Surrogate-model predictions

{"formula": "film of CoAl (110) on Mg-terminated KMgF₃ (001) (cubic perovskite type)", "xc": "surrogate r2SCAN+rVV10", "remark": "this method failed a lab check: a work of adhesion's change between two substrates", "interface separation energy [J m⁻²]": 0.5}
{"formula": "Pm-3m SrHg(100) on Fm-3m NaI(100)", "xc": "surrogate r2SCAN+rVV10", "remark": "this method failed a lab check: work of separation", "work of separation per unit area [J m⁻²]": 0.4}